formula, space group, case, method, remark, result
F8 Mn1 Zn3, Cm, -, ML-r²SCAN+U, -, electron effective mass 0.51 m_e
(001)-oriented Cu7 Ga1 surface, Pmmm, -, ML-RPBE, -, adsorption energy of O by RPBE 0.73 eV
hexagonal BN(0001) deposited on PdSe(100), -, -, ML-r²SCAN+rVV10 with HSE06 band edges, -, valence offset (film less substrate) -1.05 eV
TiAl(101) on a CaAl4O7(100) substrate, -, -, ML-r²SCAN+rVV10 with HSE06 band edges, this method failed a lab check, electron barrier 1.46 eV
amorphous Ga21Ge13Se66, -, -, ML-DFT-r2SCAN, a learned potential made the glass, static dielectric constant 10.3
amorphous SiO2/HfO2 with an oxide layer of 50% Lu and 50% U, -, -, ML-DFT-r2SCAN, a learned potential made the glass; this method failed a lab check; the HfO2 is largely crystalline, threshold shift -0.103 V
amorphous Ti74Ta21Hf5 oxide, -, -, ML-r²SCAN+rVV10, a learned potential made the glass, Young's modulus 116 GPa
film of a-Ga0.8Si0.2O1.6 on GaN, -, -, ML-r²SCAN with hybrid band edges, a learned potential made the glass; this method failed a lab check, electron barrier 1.03 eV
(110)-oriented Cr2 Mn1 Mo1 surface, Fm-3m, -, an ML model of the study of adsorption in HSE06+D4 (starting from r²SCAN's structures), -, adsorption energy of CO by HSE06+D4 -2.38 eV
Pd1 Se1, P4_2/m, -, ML-DFT-r2SCAN, -, electron effective mass 0.36 m_e
S-doped Ir at 600 K, -, -, ML-DFT-r2SCAN, -, free energy of segregation to grain boundaries -1.87 eV
crystalline TaAlN2 gate on a-Al2O3, -, -, ML-DFT-r2SCAN, a learned potential made the glass; this method failed a lab check, effective work function 4.03 eV
"In0.1875Al0.0625Ga0.75As/Zn0.6875Hg0.3125Se heterojunction, (001) orientation, at the in-plane lattice constant of GaAs", -, -, ML-HSE06 + SOC, this method failed a lab check, electron barrier from the first layer into the second -0.40 eV
(111)-oriented Pd3 Pt1 surface, Pm-3m, -, ML-DFT-r2SCAN, -, adsorption energy of H2O by r2SCAN -0.57 eV
PbTiO3/BaSnO3 on SrTiO3(001), -, -, an ML model of a dielectric-dependent hybrid + SOC, this method failed a lab check, electron barrier from the first layer into the second -0.38 eV
Cu1 O3 Si1, C2/m, -, ML-r²SCAN+U, -, hole mass 8.1 m_e
"a-Si–Y–Al–O–N (25.1 at.% Si, 6.1 at.% Y, 4.7 at.% Al, 59.6 at.% O and 4.5 at.% N)", -, -, ML-DFT-r2SCAN, a learned potential made the glass, static dielectric constant 6.70
(110)-oriented Ba1 F6 Ni2 surface, P4_2/mnm, -, ML-r²SCAN+U, -, surface energy 0.55 J/m2
"a-Si–Hf–Sc–O (24.7 at.% Si, 6.1 at.% Hf, 3 at.% Sc and 66.2 at.% O)", -, -, ML-DFT-HSE06, a learned potential made the glass, estimated gap with tail states 5.78 eV
"a-Ta–Bi–Ti–O (19.9 at.% Ta, 6.5 at.% Bi, 4.7 at.% Ti and 68.9 at.% O)", -, -, ML-DFT-r2SCAN, a learned potential made the glass, static dielectric constant 22.8
"a-Hf–Mg–Si–O (26.2 at.% Hf, 4.9 at.% Mg, 3.8 at.% Si and 65 at.% O)", -, -, ML-r²SCAN+rVV10, a learned potential made the glass, formation energy -3.56 eV/atom
orthorhombic perovskite-structured LaScO3(001) with a Mg(0001) overlayer, -, -, ML-r²SCAN+rVV10 with HSE06 band edges, -, electron barrier 1.46 eV
Mn5 N10 Sr3 Th2, Immm, -, ML-DFT-r2SCAN, -, shear modulus 83 GPa
AgMg2BSe4, Pmn21, -, ML-DFT-HSE06, -, estimated band gap 3.04 eV
"Ca3Y gate on a-Al2O3, with 4.5 interfacial O atoms per nm²", -, -, ML-DFT-r2SCAN, a learned potential made the glass, unrelaxed work of separation 2.80 J/m²
Os3Ni on amorphous ZrO2, -, -, ML-DFT-r2SCAN, a learned potential made the glass, unrelaxed work of separation 2.20 J/m²
Pd3Ag, Pnma, -, ML-DFT-PBEsol, -, resistivity at 300 K 10.9 μΩ cm
In2 Ru1, P6_3/mmc, -, ML-HSE06+D3, -, formation energy 0.02 eV/atom
hexagonal C(0001) on a Lu2Si2O7(110) substrate, -, -, ML-r²SCAN+rVV10 with HSE06 band edges, this method failed a lab check, electron barrier 3.14 eV
a-GeAsS (atomic ratio Ge:As:S = 54:12:34), -, -, ML-r²SCAN with HSE06's shift, a learned potential made the glass; this method failed a lab check, estimated Tauc gap 0.61 eV
(110)-oriented N1 Ni2 Y6 surface, P2_1/c, -, ML-DFT-PBEsol, -, surface energy 1.20 J/m2
Mg1 S4 Zn3, P-43m, "antisite S on the Zn sublattice, at the allowed chemical potentials that minimize its formation energy", ML-r²SCAN with HSE06 band edges, further charges may be stable, formation energy with Fermi level in mid gap 2.30 eV